Machine-learning estimates for materials that may not exist.

With ML-DFT (r2SCAN), we obtain for protactinium monocarbide [I4_1md, no. 109] a B_0 of 173 GPa.